Estimated by a model fitted to DFT

According to surrogate r²SCAN+rVV10, a film of body-centered cubic W(110) on orthorhombic Ru4Si3(001) has a work of separation W_sep of 4.87 J/m2.